Approximate values: calculated results with some random noise added.

As for V_Ir-mediated Al_Ir diffusion in fcc iridium, the formation energy ΔE_f per vacancy with approximate DFT-r2SCAN comes out at about 1.10 eV.
We consider vacancy-mediated vanadium diffusion on the Ni sublattice in fcc nickel, for which the approximate DFT-r2SCAN formation energy ΔE_f per vacancy is 1.2 eV.
Note that the approximate DFT-r2SCAN formation energy ΔE_f per vacancy for Pd migration by the vacancy mechanism in Ag (Fm-3m, fcc, on Ag's site, paired with a vacancy of Ag) is 0.9 eV.
What does approximate DFT-r2SCAN give for the formation energy ΔE_f per vacancy of V_Mo-mediated Ge_Mo diffusion in bcc molybdenum? 3.2 eV.
This section concerns V_Ru-mediated Si_Ru diffusion in hcp ruthenium, whose formation energy ΔE_f per vacancy in approximate DFT-r2SCAN is about 2.86 eV.
Density functional theory with approximate DFT-r2SCAN puts the formation energy ΔE_f per vacancy for V_W-mediated Ti_W diffusion in bcc tungsten at 3.6 eV.
Going by approximate DFT-r2SCAN, the formation energy ΔE_f per vacancy for V_Ir-mediated Cu_Ir diffusion in fcc iridium should be 1.6 eV.
For a system consisting of V_Ni-mediated Mn_Ni diffusion in fcc nickel, the approximate DFT-r2SCAN formation energy ΔE_f per vacancy is about 1.52 eV.
The formation energy ΔE_f per vacancy for Al migration by the vacancy mechanism in Au (Fm-3m, fcc, on Au's site, paired with a vacancy of Au), according to approximate DFT-r2SCAN, is 0.54 eV.
Our approximate DFT-r2SCAN estimate of the formation energy ΔE_f per vacancy for V_Rh-mediated Co_Rh diffusion in fcc rhodium is about 1.45 eV.
We report the approximate DFT-r2SCAN formation energy ΔE_f per vacancy for V_Au-mediated Co_Au diffusion in fcc gold as about 0.2 eV.
If you need the formation energy ΔE_f per vacancy for V_Ag-mediated Pt_Ag diffusion in fcc silver, approximate DFT-r2SCAN gives about 0.66 eV.
Using approximate DFT-r2SCAN, we find that the formation energy ΔE_f per vacancy for Cu migration by the vacancy mechanism in Rh (Fm-3m, fcc, on Rh's site, paired with a vacancy of Rh) is about 2.1 eV.
The approximate DFT-r2SCAN result for the formation energy ΔE_f per vacancy of V_Ti-mediated Ga_Ti diffusion in hcp titanium is about 2.6 eV.
If you need the formation energy ΔE_f per vacancy for V_Ni-mediated Re_Ni diffusion in fcc nickel, approximate DFT-r2SCAN gives about 1.5 eV.
In the case of V_W-mediated Mo_W diffusion in bcc tungsten, the formation energy ΔE_f per vacancy from approximate DFT-r2SCAN is 4.1 eV.
Approximate DFT-r2SCAN predicts the formation energy ΔE_f per vacancy for V_Ir-mediated Al_Ir diffusion in fcc iridium to be about 1.79 eV.
The table lists the approximate DFT-r2SCAN formation energy ΔE_f per vacancy for V_Mo-mediated Sn_Mo diffusion in bcc molybdenum as 3.09 eV.
